Neural-network predictions:

[ML-r2SCAN+rVV10] amorphous Si59Zn22Ti19 oxide (remark: a learned potential made the glass): density = 3.0 g/cm³
[ML-r2SCANh] LaY2GaO6 [Cmc2_1, orthorhombic]: high-frequency dielectric constant ε_∞ = 3.7